formula  space group  theory  electrical resistivity at 300 K [μΩ-cm]
Y6Mn2AsP3  Pc  ML-DFT-r2SCAN  141